crystal, space group, theory, average electron effective mass [m_e]
TiCrPaO6, P312, ML-r2SCAN, 6
trigonal GaTiSbO6, P-31m, ML-r2SCAN+rVV10, 0.9
orthorhombic KLaZnS3, Cmcm, ML-r2SCAN+rVV10, 0.7
triclinic VH11C17N5O5, P-1, ML-r2SCAN+rVV10, 10